Machine-learning estimates, not calculations

According to estimated r2SCAN+rVV10, a film of InGaAs₂(112) [P4̄m2] [zincblende (110)] on cesium lead fluoride (110) [Pm3̄m] has a work of separation of 0.57 J/m².

At the estimated r2SCAN+rVV10 level, a film of CoPt(001) [P4/mmm] on niobium nitride (100) [Fm3̄m] shows a work of separation of 2.9 J/m².

According to estimated r2SCAN+rVV10, Fd-3m NdPt2(110) on P21/m ZrTe3(10-1) has a work of separation of 1.81 J/m².

According to estimated r2SCAN+rVV10, a film of SrSn₂As₂(0001) [R3̄m] on terbium monotelluride (100) [Fm3̄m] has a work of separation of 0.52 J/m².

According to estimated r2SCAN+rVV10, I4/mmm Th2N2Te(101) on F-43m ZnSe(110) has a work of separation of 0.61 J/m².

According to estimated r2SCAN+rVV10, a film of calcium(100) [Fm3̄m] on ruthenium disulfide (100) [Pa3̄] (remark: this method failed a lab check: work of separation) has a work of separation of 4.13 J/m².

At the estimated r2SCAN+rVV10 level, a film of chromium(100) [Im3̄m] on molybdenum dioxide (101) [P4₂/mnm] shows a work of separation of 2.69 J/m².

At the estimated r2SCAN+rVV10 level, a film of LaGa₂(101̄2) [P6/mmm] on lead(100) [Fm3̄m] shows a work of separation of 1.5 J/m².

According to estimated r2SCAN+rVV10, lanthanum(001)/B-terminated dimolybdenum boride (001) (remark: this method has passed no lab check, and failed one on pairs that react) has a work of separation of 2.94 J/m².

According to estimated r2SCAN+rVV10, a film of diiridium phosphide (100) [Fm3̄m] on calcium(100) [Fm3̄m] has a work of separation of 3.25 J/m².

According to estimated r2SCAN+rVV10, a film of IrGe₄(101̄1) [P3₁21] on titanium dioxide (100) [P4₂/mnm] (remark: this method failed a lab check: work of separation) has a work of separation of 0.64 J/m².

At the estimated r2SCAN+rVV10 level, a film of copper(111) [Fm3̄m] on NdCd(111) [Pm3̄m] shows a work of separation of 2.33 J/m².

At the estimated r2SCAN+rVV10 level, a film of zirconium(0001) [P6₃/mmc] on NdGa₂(101̄2) [P6/mmm] shows a work of separation of 2.8 J/m².

According to estimated r2SCAN+rVV10, a film of vanadium diboride (101̄1) [P6/mmm] on YGe₃(010) [Cmcm] has a work of separation of 2.75 J/m².

According to estimated r2SCAN+rVV10, a film of thorium monoselenide (100) [Fm3̄m] on indium(101) [I4/mmm] has a work of separation of 1.29 J/m².

According to estimated r2SCAN+rVV10, a film of IrGe(001) [Pnma] on disilicon dinitride oxide (100) [Cmc2₁] (remark: this method failed a lab check: work of separation) has a work of separation of 1.95 J/m².

According to estimated r2SCAN+rVV10, a film of terbium monotelluride (100) [Fm3̄m] on Ti₈C₅(011̄2) [R3̄m] has a work of separation of 1.52 J/m².

At the estimated r2SCAN+rVV10 level, a film of hafnium(101̄1) [P6₃/mmc] on CoGa(110) [Pm3̄m] shows a work of separation of 3.91 J/m².

At the estimated r2SCAN+rVV10 level, Fm-3m LaH2(110) on Pnma CaSnO3(100) (remark: this method failed a lab check: work of separation) shows a work of separation of 2.49 J/m².

At the estimated r2SCAN+rVV10 level, a film of Mn₃Ga(001) [I4/mmm] on palladium diarsenide (100) [Pa3̄] shows a work of separation of 2.77 J/m².

At the estimated r2SCAN+rVV10 level, a film of PdHg(110) [P4/mmm] on dicobalt silicide (101) [Pnma] shows a work of separation of 3.09 J/m².

According to estimated r2SCAN+rVV10, a film of Co₂FeSi(100) [Fm3̄m] on YAg(110) [Pm3̄m] has a work of separation of 3.33 J/m².

According to estimated r2SCAN+rVV10, a film of tungsten(100) [Im3̄m] on rubidium azide (001) [I4/mcm] (remark: this method failed a lab check: work of separation) has a work of separation of 1.83 J/m².

According to estimated r2SCAN+rVV10, P42/mnm MoO2(101) on R-3m Sb2Te3(0001) (remark: this method failed a lab check: work of separation) has a work of separation of 0.61 J/m².

According to estimated r2SCAN+rVV10, P6/mmm YGa2(0001) on P63/mmc Ti2AlC(0001) has a work of separation of 3.66 J/m².

At the estimated r2SCAN+rVV10 level, Pm-3n Nb3Ge(111) on I4/mmm Ba4As2O(001) (remark: this method failed a lab check: work of separation) shows a work of separation of 1.43 J/m².

At the estimated r2SCAN+rVV10 level, Cmcm YGe3(010) on F-43m ZnSe(110) (remark: this method failed a lab check: work of separation) shows a work of separation of 1.32 J/m².

According to estimated r2SCAN+rVV10, a film of lanthanum dihydride (110) [Fm3̄m] on palladium monotelluride (101̄0) [P6₃/mmc] has a work of separation of 2.15 J/m².

At the estimated r2SCAN+rVV10 level, Pm-3m PdCu3(111) on P63/mmc Ti2AlN(0001) shows a work of separation of 4.53 J/m².

According to estimated r2SCAN+rVV10, P-3m1 HfSe2(0001) on C2/c BiO2(111) has a work of separation of 0.58 J/m².

According to estimated r2SCAN+rVV10, a film of niobium arsenide (101) [I4₁md] on PtCoO₂(011̄2) [R3̄m] has a work of separation of 2.71 J/m².

According to estimated r2SCAN+rVV10, a film of praseodymium oxysulfide (0001) [P3̄m1] on sodium selenide (111) [Fm3̄m] has a work of separation of 0.44 J/m².